Ti$_{2}$Re$_{3}$Al$_{2}$ (I4/mmm, tetragonal); ML-r²SCAN; density of states at the Fermi level with spin-orbit coupling 0.510 per eV per atom